Properties predicted by machine learning for known or invented materials:

Calculations on V2BiOs intermetallic (space group Fm-3m) with ML-DFT-PBEsol yield a predicted E_g of 0.00 eV.